Surrogate-model predictions

When MgCu2(111) on TaN(11-20) (P-6m2) is calculated with surrogate r2SCAN+rVV10, the W_sep is 3.04 J/m2.
When Mg(10-10) on PrMg(110) is calculated with surrogate r2SCAN+rVV10, the W_sep is 1.52 J/m2.
We ran surrogate r2SCAN+rVV10 on P-3m1 Ta2C(01-11) on Pm-3m ZrRh3(100) and found that its W_sep is 5.22 J/m2.
We ran surrogate r2SCAN+rVV10 on Pb(001) bonded to ZnAl2O4(001) (remark: this method failed a lab check: a work of adhesion's change between two substrates) and found that its W_sep is 0.41 J/m2.